All results below come from a machine-learned surrogate that estimates what the named method would give; none is a calculation or measurement. Some random noise has been added.

What does surrogate r2SCAN+rVV10 give for the relaxed work of adhesion of the Au(001)/rock salt-type NaCl(110) interface after the addition of B impurities at 7.6e14 cm⁻² (remark: this method failed a lab check: a work of adhesion's change between two substrates)? about 0.6 J/m2.
What does surrogate r2SCAN+rVV10 give for the relaxed separation work (lower of the values for leaving the impurity on the film or on the substrate) of V(110) in contact with PbF2(111) (fluorite structure) across an interface containing Cr at a coverage of 0.60 ML (remark: this method failed a lab check: a work of adhesion's change between two substrates)? 1.6 J/m2.
This section concerns the interface between Sb(0001) and Sr-ended SrMoO3(001) (cubic perovskite structure) containing B at 1.71 monolayer coverage (remark: this method has passed no lab check, and failed one on pairs that react), whose relaxed separation work in surrogate r2SCAN+rVV10 is 0.68 J/m2.
For the relaxed separation energy per unit area of the In(101)/TiSi2(010) (C54 structure) junction incorporating Si at an areal density of 3.7 nm^-2 (remark: not checked against measurements), surrogate r2SCAN yields 1.17 J/m2.
For YAlO3(100) (orthorhombic perovskite structure) covered first with H at a dose of 2.6e14 cm^-2 and then with In(101) (remark: not checked against measurements), the surrogate r2SCAN relaxed work of separation is 0.2 J/m2.
For a system consisting of the Mo(110)/Co-ended CoSi(111) (FeSi structure) stack with Cr impurities at 1.1e15 cm⁻² between the layers (remark: this method has passed no lab check, and failed one on pairs that react), the surrogate r2SCAN+rVV10 interfacial work of separation (both surfaces relaxed, impurity retained by the one that binds it more strongly) is about 4.6 J/m².
